Learned estimates of DFT results for known or invented materials (not calculations).

With ML-r2SCAN with HSE06 band edges, we obtain for the point defect Sn(Sb) in Zr2Ni2GaSb (No. 122) (defect formation energy minimized over growth conditions) (remark: further charges may be stable) an E_form at the VBM (q = 0) of 0.7 eV. With ML-r2SCAN+rVV10, we obtain for LaCo2As3 (No. 139) a −Re(ε)/Im(ε) at a wavelength of 633 nm of 0.1.